Estimates, from a fitted model

Each compound, then its ML-estimated fundamental gap [electron-volts]
CsV4Si3Ag11O22: 2.20
Ag0.96Cu0.04ScSe2: 1.32
Nb2.4Ta0.6Cl8: 0.92
AlAs0.85Sb0.15: 1.83
C3N: 2.83
Sr3Ga2P3.8Sb0.2: 1.48
Cu2MoSe4: 1.34
Cs0.92Rb0.08BiS2: 1.36
Ga1.99Fe0.01O3: 4.75
In2Al3N5: 3.23
Sr2FeBr2O2: 2.52
Tb2Ti2Se0.5O6.5: 2.09
Pr3RhO7: 0.73
Tl9SbSe6 (I4/m): 0.70
Na0.04Li0.96BiS2: 0.58
RbHoZnS3: 3.30
Y1.9Gd0.1Mo3O12: 3.78
Na3Ta2AsS11: 2.17
SnTl2Te4 (I4/mcm): 0.43
Rb3Yb4LaO9: 4.14
FeGdCuSe3: 0.92
Sr2CdSeO6: 3.76
Ge0.6Sn0.4O2: 4.05
Pr2W4O11: 1.05